Predictions of a model fitted to DFT for known or invented materials (not simulated directly)

ML-r²SCAN+rVV10 run on cubic CdSe(110) on an orthorhombic GeS(001) substrate (remark: this method failed a lab check) finished: work of separation = 0.26 J/m²
ML-HSE06 run on Si₀.₆₉Y₀.₂₃Ti₀.₀₈O₁.₈₉ glass (remark: a learned potential made the glass) finished: estimated gap with tail states = 4.89 eV
ML-r²SCAN+U run on monoclinic CeKP₄O₁₂ (No. 4) (remark: without LO-TO splitting) finished: highest zone-center phonon = 1309 cm⁻¹
ML-r²SCAN+rVV10 run on rhombohedral InCsGe₂I₆ (No. 146) finished: formation energy = -0.61 eV per atom